A fitted model's guesses for real and hypothetical materials (not first-principles results)

When the (101) surface of LaMgPdSi2 in P4/nmm is calculated with ML-DFT (r2SCAN), the surface energy is 1.26 J/m². We ran ML-DD-RSH-CAM on Li<sub>Ca</sub> in orthorhombic CaSnO<sub>3</sub> in No. 62 (remark: further charges may be stable) and found that its transition level above valence band (0/-1) is 2.05 eV. We ran ML-r²SCAN with HSE06's shift on amorphous Al2O3-MgO-SnO2 (molar ratio 24.2:39.8:36) (remark: a learned potential made the glass; this method failed a lab check) and found that its predicted Tauc gap is 3.56 eV. When monoclinic Ba<sub>4</sub>Ge<sub>2</sub>O in No. 11 is calculated with ML-r²SCAN+rVV10, the formation energy is -1.23 eV per atom.